Predictions of a model fitted to DFT:

When the ZnxCd1−xSe (x = 0.1875)–Al0.4375Ga0.5625As0.125Sb0.875 heterointerface on InP(001) is calculated with ML-HSE06 + spin-orbit coupling (remark: this method failed a lab check), the CBO (Al0.4375Ga0.5625As0.125Sb0.875 relative to Zn0.1875Cd0.8125Se) is 1.01 eV.

When a crystalline HfWN2/a-ZrO2 gate stack is calculated with ML-DFT (r2SCAN) (remark: a learned potential made the glass; this method failed a lab check), the metal gate effective work function is 4.26 eV.

When the Au(110)/1L SnS2 contact is calculated with ML-r2SCAN+rVV10, the unrelaxed W_sep is 0.82 J m⁻².

We ran ML-r2SCAN+rVV10 on amorphous Zn39Sn31Ti30 oxide (remark: a learned potential made the glass) and found that its mass per unit volume is 5.53 g cm⁻³.

We ran ML-r2SCAN with HSE06 band edges on a ZrNi contact to Si(001), with segregated Al (remark: this method failed a lab check) and found that its n-type barrier height is 0.38 eV.

When S migration by the interstitial mechanism in Tm26S33 (space group Cm) (path: the easiest) is calculated with ML-r2SCAN on a learned potential's paths, the migration barrier is 1.18 eV.

When K6Mn3NbZn2Cd2S14 (space group P-1) is calculated with ML-hybrid DFT (HSE06), the predicted electronic band gap is 1.34 eV.

We ran ML-hybrid DFT (HSE06) on MgRu2As2 (space group I4/mmm, tetragonal) and found that its predicted electronic band gap is 0.00 eV.

We ran ML-DFT (r2SCAN) on ErO5P (space group P4/mmm, tetragonal) and found that its bulk modulus B_0 is 117 GPa.

When tin gallium zinc oxide glass (Ga/(Sn+Ga+Zn) = 0.37, Zn/(Sn+Ga+Zn) = 0.25) is calculated with ML-DFT (r2SCAN) (remark: a learned potential made the glass), the low-frequency dielectric constant is 13.5.

When Al3Tl on amorphous HfO2 is calculated with ML-DFT (r2SCAN) (remark: a learned potential made the glass), the rigid work of separation is 1.55 J m⁻².

We ran ML-DFT (r2SCAN) on amorphous SiO2/HfO2 with a mixed-oxide dipole layer (75% Li, 25% Ge) (remark: a learned potential made the glass; this method failed a lab check; the HfO2 is largely crystalline) and found that its V_th shift is -0.713 V.